Machine-learning estimates, not calculations

estimated hybrid DFT (HSE06) predicts that Sc_{Si}-Zn_{C} in zinc-blende silicon carbide (remark: shallow levels aren't counted) has a (0/−1) acceptor level above the valence band of 1.15 eV.